Machine-learning estimates, not calculations

4H-SiC, complex of silicon replacing a carbon atom and a cobalt atom at an interstitial site / ML-estimated HSE06 (remark: shallow levels aren't counted) / ε(+1/0) above the valence band maximum 2.58 eV
HfO2 (Pca21), K on the Hf sublattice adjacent to Ba occupying one Hf site / ML-predicted HSE06 (remark: shallow levels aren't counted) / ε(-1/-3) above the valence band maximum 1.86 eV
Cu2O, Br_int carrying total charge -1, cuprite / surrogate r2SCAN / migration barrier 0.26 eV
AlN (P63mc), Bi on interstitial sites [-1], wurtzite / ML-estimated r2SCAN / long-range migration barrier 1.59 eV
zinc-blende ZnS, nearest-neighbour pair of substitutional In on the Zn site and substitutional B on the Zn site / ML-predicted HSE06 / defect-pair binding energy for B_Zn(+1) + In_Zn(+1) → B_Zn–In_Zn(+2) -0.23 eV
α-Al2O3, Ta atom at an interstitial site with charge +1 / estimated r2SCAN / activation energy for migration 2.79 eV
zinc-blende GaAs (F-43m), complex of an yttrium atom occupying a gallium site and a K_i interstitial / surrogate HSE06 / binding energy for Y_Ga(0) + K_i(+1) → Y_Ga–K_i(+1) 0.12 eV
orthorhombic Si2N2O, one Zn atom in place of a host Si atom directly beside the W_Si substitutional defect / ML-predicted HSE06 / fixed-charge binding energy for W_Si(+2) + Zn_Si(-2) → W_Si–Zn_Si(0) 2.98 eV